Approximate values: calculated results with some random noise added.

With approximate r²SCAN, the upper bound to the energy barrier for migration in three dimensions for Fe$_{\mathrm{i}}$ diffusion in wurtzite GaN (doubly positive, unpaired electrons: 4) is about 1.4 eV.
Approximate r²SCAN puts the maximum E$_{saddle}$ among steps that move the dopant for As migration by the vacancy mechanism in CoSi2 (Fm-3m, fluorite-type, on Si's site, paired with a vacancy of Si) at 2.06 eV.
Note on N$_{\mathrm{i}}$ diffusion in bulk 2H-MoS$_2$ (net charge 0, unpaired electrons: 1): migration barrier in the (0 0 1) plane with approximate r²SCAN is 2.11 eV.
Our approximate r²SCAN estimate of the upper bound to the energy barrier for migration in three dimensions for Hf-vacancy-assisted migration of Hf-site Si in monoclinic HfO$_2$ (net charge -4) is about 5.02 eV.
This section concerns monolayer SnS$_2$ in contact with Ni(111) (remark: the sheet didn't stay whole), whose work of adhesion W$_{adh}$ for rigid separation in approximate r²SCAN+rVV10 is 3.19 J m-2.
For W-vacancy-assisted migration of W-site Pd in bcc W, we find the approximate r²SCAN formation energy of a vacancy to be about 3.55 eV.
As for the GaAs/Ge(110) interface containing Na interstitials (1.46 x 10^14 cm^-2), the ΔE$_{seg}$ (bulk Ge → interface) with approximate r²SCAN comes out at about -0.2 eV.
The work of adhesion W$_{ad}$ for rigid separation that approximate r²SCAN assigns to the Al$_2$O$_3$–crystalline Ta$_3$NbN$_4$ interface, interfacial oxygen 4.5 nm⁻² (remark: a learned potential made the glass) is 4.23 J m-2.
Property: energy of partitioning from GaAs into Al$_{0.5}$Ga$_{0.5}$As; system: In in place of Al or Ga at the interface of Al0.5Ga0.5As on GaAs(001) (1.56×10¹⁴ per cm²); approximate HSE06 value: -0.09 eV.
We report the approximate r²SCAN+rVV10 with HSE06 band edges VBO (arsenene relative to CdPSe$_3$) for the CdPSe$_3$/arsenene vdW heterojunction (remark: this method failed a lab check: barrier for holes) as 0.5 eV.
This section concerns C for Si in plane 2 (site 3, with 1 Ti and 4 Si as neighbours) at a contact of amorphous Ti0.62Si0.38 on Si, sample 1, whose electron SBH shift in approximate r²SCAN (Ansatz, unrelaxed) is 0.0 eV.
Applied to the KNbO$_3$–KTaO$_3$ heterointerface, pseudomorphic on SrSnO$_3$(001), approximate dielectric-dependent hybrid + spin-orbit coupling gives the VBO (KNbO$_3$ relative to KTaO$_3$) as 0.10 eV.
Method: approximate r²SCAN; property: minimum computed energy of the pair at 4.33 Å relative to the pair at its shortest separation (total charge -2); structure: a complex of a substitutional Al impurity at the Ge site and a substitutional N impurity at the O site in rutile GeO$_2$ (P4$_2$/mnm); value: -0.7 eV.
The approximate HSE06 data give the metastable (-/0) acceptor level above the valence band for a complex of a substitutional N impurity at the O site and an Al vacancy defect in θ-Al$_2$O$_3$ (remark: N_O–v_Al can rearrange into a lower defect) as 2.3 eV.
